| Crystal | Symmetry | System | Functional | Remark | Result |
|---|---|---|---|---|---|
| amorphous Ge25Sb32In22Se21 | - | - | ML-r2SCAN+rVV10 | a learned potential made the glass | density 5.81 g/cm3 |
| Al0.3125Ga0.6875As0.75P0.25–Ga0.625In0.375P heterointerface, strained to GaAs (001) | - | - | ML-HSE06+SOC | this method failed a lab check | conduction band offset of In0.375Ga0.625P with respect to Al0.3125Ga0.6875As0.75P0.25 -0.10 eV |
| Ti3SiC2 on SiGe(110) | - | - | ML-r2SCAN meta-GGA | - | interfacial energy σ 0.38 J/m2 |
| Al(001) on Nb2O5(100) (B-type pentoxide structure) | - | - | ML-r2SCAN+rVV10 with HSE06 band edges | - | electron Schottky barrier 0.32 eV |
| YbIrIn | #62 | - | ML-r2SCAN meta-GGA | - | bulk modulus B 104 GPa |
| V2Ir3Zn | #123 | - | ML-r2SCAN meta-GGA | - | bulk modulus B 255 GPa |
| ordered Al0.5Ga0.5SiRu | #115 | (0 0 1) facet | ML-r2SCAN meta-GGA | - | electron work function 3.96 eV |
| HgZn2Si8P2 | #164 | (0001) facet, from the bulk band edges | ML-r2SCAN+rVV10 | - | valence band maximum below the vacuum level 4.56 eV |